Surrogate-model predictions for real and hypothetical materials (not calculations)

compound  symmetry  functional  energy at which direct absorption first reaches 1 per micrometre [eV]
triclinic K8HfZr3I15Cl5O2  P-1  ML-r²SCAN+rVV10 shifted to the HSE06 gap  3.1